Estimated by a model fitted to DFT

| formula | functional | remark | result |
|---|---|---|---|
| cubic ZrC(100)/cubic LaSb(100) | surrogate r2SCAN+rVV10 | - | work per unit area to separate the interface into two free surfaces 1.59 J m⁻² |
| monoclinic Nb6C5(11-1)/hexagonal Mg(0001) | surrogate r2SCAN+rVV10 | - | work per unit area to separate the interface into two free surfaces 2.58 J m⁻² |
| orthorhombic TiSi(001)/orthorhombic ThS2(001) | surrogate r2SCAN+rVV10 | this method failed a lab check: work of separation | work per unit area to separate the interface into two free surfaces 1.31 J m⁻² |
| monoclinic Pt3Si(11-1)/TaN(11-20) (P-62m) | surrogate r2SCAN+rVV10 | - | work per unit area to separate the interface into two free surfaces 1.86 J m⁻² |
| tetragonal Ta2B(101)/anti-ThCr2Si2-type Gd2BiO2(001) | surrogate r2SCAN+rVV10 | - | work per unit area to separate the interface into two free surfaces 3.04 J m⁻² |
| La(001)/B-terminated MoB2(0001) (rhombohedral MoB2 structure) interface | surrogate r2SCAN+rVV10 | this method has passed no lab check, and failed one on pairs that react | reversible work per unit area to separate the interface into two free surfaces 3.8 J m⁻² |
| orthorhombic ZnSb(010)/triclinic In4Sn3O12(001) | surrogate r2SCAN+rVV10 | - | work per unit area to separate the interface into two free surfaces 1.03 J m⁻² |
| tetragonal Sn(100)/B2 YbIn(100) | surrogate r2SCAN+rVV10 | - | work per unit area to separate the interface into two free surfaces 1.79 J m⁻² |
| Pna21 BeSiN2(010) on I41/a ZrGeO4(001) | surrogate r2SCAN+rVV10 | - | work per unit area to separate the interface into two free surfaces 2.95 J m⁻² |
| ferroelectric orthorhombic HfO2(100)/NaCl-type KI(100) | surrogate r2SCAN+rVV10 | - | work per unit area to separate the interface into two free surfaces 0.51 J m⁻² |
| face-centered cubic Rh(100)/tetragonal MnF2(110) | surrogate r2SCAN+rVV10 | this method failed a lab check: work of separation | work per unit area to separate the interface into two free surfaces 0.83 J m⁻² |
| cubic HfC(100)/trigonal MgO2H2(0001) | surrogate r2SCAN+rVV10 | this method failed a lab check: work of separation | work per unit area to separate the interface into two free surfaces 0.6 J m⁻² |
| tetragonal Pt2Si(100)/cubic ZnAl2O4(100) | surrogate r2SCAN+rVV10 | this method failed a lab check: work of separation | work per unit area to separate the interface into two free surfaces 1.63 J m⁻² |
| tetragonal Nb4N5(100)/tetragonal Zr2Si(101) | surrogate r2SCAN+rVV10 | - | work per unit area to separate the interface into two free surfaces 3.19 J m⁻² |
| orthorhombic HfSi(001)/face-centered cubic Al(100) | surrogate r2SCAN+rVV10 | - | work per unit area to separate the interface into two free surfaces 2.23 J m⁻² |
| t-HfO2(100)/cubic BeS(100) | surrogate r2SCAN+rVV10 | - | work per unit area to separate the interface into two free surfaces 1.59 J m⁻² |